However they are worded, all statements below give machine-learned estimates of the named method's results, not calculations or measurements. Some random noise has been added.

Estimated r2SCAN+rVV10 predicts the relaxed work of separation (cost per unit area of detaching the film, with the impurity on the more favourable face) for an overlayer of Cd(0001) on β-gallia-type Al2O3(100) with 6.1 atoms/nm² of N at the buried interface (remark: this method failed a lab check: a work of adhesion's change between two substrates) to be about 0.53 J/m².
The entry for a single Re atom replacing Ge and B at a site normally held by Ge on neighbouring sites in SiGe, ordered as zinc blende (the real alloy is random) records the estimated HSE06 binding energy (cost of moving the two defects far apart, all species neutral) as 0.3 eV.
The dopant segregation energy (positive if the dopant prefers the semiconductor interior to every interface site) obtained with estimated r2SCAN for Se on the Ge sublattice at the junction of WSi2 (MoSi2 type) and Ge(110) (remark: an idealized interface) is about -2.6 eV.
For one Ru atom in an interstitial position at the buried interface of Eu-covered Si(001) (remark: an idealized interface), we find the estimated r2SCAN best-site segregation energy to be -5.5 eV.
As for Ni occupying one Y site and the Ni-on-Y substitution in adjacent positions in the Y2O3 (Ia-3) lattice, the neutral complex binding energy with estimated HSE06 comes out at 0.3 eV.
Q: What is the estimated r2SCAN work of adhesion (energy per area to part the interface into relaxed surfaces, leaving the impurity where the energy is lower) for the interface between Rh(001) and LiNbO3(11-20) (lithium niobate structure) containing 1.3e15 atoms/cm² of P (remark: not checked against measurements)? A: 0.05 J/m².
For reference, the estimated r2SCAN segregation energy (minimum dopant energy over interface sites minus its energy within the semiconductor) for Zn at an interstitial site at the interface that Si(001) forms with amorphous Hf2La2O7 (remark: an idealized interface; a learned potential made the glass) is -1.5 eV.
For the defect-pair binding energy for the O vacancy in the first coordination shell of a single W atom replacing Al in α-Al2O3 (remark: all defects neutral), the estimated HSE06 value is 1.55 eV.
Next is the Hf_i defect at the amorphous Hf0.7Al0.3O1.59N0.18/SiGe(001) interface (remark: an idealized interface; a learned potential made the glass), where estimated r2SCAN puts the segregation energy (energy change on moving the dopant from inside the semiconductor to its most stable interface site) at -5.0 eV.
According to estimated r2SCAN, the segregation energy (energy change on moving the dopant from inside the semiconductor to its most stable interface site) for substitutional Mg at the buried interface of Pb-covered Si(110) (remark: an idealized interface) equals -2.3 eV.
Estimated HSE06 puts the pair binding energy for Ge with the Cr_i defect sitting right next to one Pt atom in an interstitial position (remark: all defects neutral) at 0.9 eV.
Note that the estimated r2SCAN interface segregation energy (lowest-energy interface site minus semiconductor bulk site) for an interface between WGe2 (MoSi2 type) and Si(110) containing substitutional B on the Si site (remark: an idealized interface) is about -0.64 eV.
In estimated r2SCAN, the energy of segregation (dopant at the optimal interface site minus dopant in the semiconductor) associated with one Al atom in an interstitial position at the boundary between Ge(110) and a film of Ag (remark: an idealized interface) is -3.02 eV.
We report the estimated r2SCAN impurity-modified work of separation for the Mg(0001)/TiC(001) (rock salt structure) junction incorporating 13.6 atoms of O per square nanometre (remark: not checked against measurements) as about 0.2 J/m².
